Estimates, from a fitted model

# ML-estimated highest zone-centre phonon frequency [meV]; ML-estimated Debye temperature [K]; ML-estimated coefficient of linear thermal expansion [10⁻⁶/K]; ML-estimated volume per atom [Å³ per atom]; ML-estimated modulus of rigidity [GPa]
CsFeSe₂ = 35.1 159 21.8 31.6 9.6
Nd4SiO8 = 106 397 9.7 14.43 57
Rb₄Ge₂Au₇ = 26.1 129 27.0 27.9 12.1
ordered Li₀.₅Na₀.₅C = 249 389 30.3 15.22 15.9
ZnH8S4Cl2 = 335 221 25.2 15.79 6.1
K₇Al₃Fe₂Te₆S₅ = 55.4 187 22.3 29.9 11.2
Fe₃O = 60.1 329 9.3 11.06 45.0
YbGe₃O₉ (No. 15) = 119 396 5.5 13.32 43.4
AgH₆C₁₄N₁₁ = 419 234 26.3 12.16 5.8
Li₀.₉₄Ag₂GeAs₀.₀₆ = 39.8 227 26.3 16.06 25.5
YTiAl = 35.8 362 11.1 21.6 42.4
K₂Pd₀.₂₅Pt₀.₇₅C₂ = 237 231 22.2 24.1 16.7
Ga2Fe2Sn2O9 = 94.1 480 6.6 11.51 67
Zn3PdS5 = 49.2 296 10.3 19.48 27.2
Hf₀.₉₉Zr₀.₀₁SiO₄ = 126 620 3.4 10.74 115
Sr₂(BO₃)I = 180 258 15.4 19.58 21.8
ZnAgP (No. 216) = 32.6 275 16.8 17.32 35.8
RbMn₃Tl₃Cl₁₀ = 31.8 171 24.0 27.3 10.9
Fe0.93Co0.07Sb2O4 = 90.2 261 9.4 15.53 20.1
Ce₆MnBr₁₀ = 27.1 157 23.0 32.1 11.9
Cu₆W₅O₁₈ = 114 268 10.6 12.76 26.5
Rb₃Te₂Br₇ (No. 14) = 24.9 124 41.0 37.2 6.0
Be₀.₁₁Zn₀.₈₉Al₁.₉₉₁₇Cr₀.₀₀₆₇Fe₀.₀₀₁₆O₄ = 101 775 6.6 9.35 111
Ni₀.₀₈Fe₀.₉₂AsS₃ = 53.1 262 15.3 20.4 18.2